Neural-network predictions.

ML-r2SCAN+rVV10 run on Zn3(SeO3)2F2 (C2/m) (remark: without LO-TO splitting) finished: highest optical phonon frequency at Γ = 879 cm⁻¹
ML-DFT (r2SCAN) run on TaSc₆RbO₆F₁₂ (Cm) (remark: without LO-TO splitting) finished: highest optical phonon frequency at Γ = 763 cm⁻¹
ML-DFT (r2SCAN) run on GaPbTlF₆ (P312) (remark: without LO-TO splitting) finished: highest optical phonon frequency at Γ = 489 cm⁻¹
ML-DFT (r2SCAN) run on Rb₃Nb(O₂)₄ (rubidium tetraperoxoniobate) (I4̄2m) (remark: without LO-TO splitting) finished: highest optical phonon frequency at Γ = 919 cm⁻¹
ML-DFT (r2SCAN) run on Lu₂GeO₅ (C2/c) (remark: without LO-TO splitting) finished: highest optical phonon frequency at Γ = 848 cm⁻¹
ML-hybrid DFT (HSE06) run on Li2Sn12O25 (P1) (remark: without LO-TO splitting) finished: highest optical phonon frequency at Γ = 805 cm⁻¹
ML-DFT (r2SCAN) run on Hf₇Mg₂O₁₆ (R3̄) (remark: without LO-TO splitting) finished: highest optical phonon frequency at Γ = 781 cm⁻¹
ML-r2SCAN+U run on CuAg₂Sb₃O₁₂ (P1̄) (remark: without LO-TO splitting) finished: highest optical phonon frequency at Γ = 755 cm⁻¹